amorphous Si66Zr23Sc9Ti2 oxide by ML-r²SCAN (remark: a learned potential made the glass) → static relative permittivity 7.23
amorphous Ga oxynitride with 25% N by ML-r²SCAN (remark: a learned potential made the glass) → static relative permittivity 12.0
amorphous Zn$_{37.5}$Pb$_{6.7}$Zr$_{3.8}$O$_{51.9}$ by ML-r²SCAN (remark: a learned potential made the glass) → static relative permittivity 15.7
amorphous Ga72Mo21Ti7 oxide by ML-r²SCAN (remark: a learned potential made the glass) → static relative permittivity 12.1